Properties predicted by machine learning for known or invented materials (not simulated directly).

ML-r2SCAN+rVV10 run on PrV3Ga2Hg6Se12 [P21/m], (10-1) surface (remark: 4f levels left out) finished: valence band maximum below the vacuum level = 5.1 eV
ML-DFT (r2SCAN) run on Sr2GeS4 [Ama2], (110) surface finished: valence band maximum below the vacuum level = 6.5 eV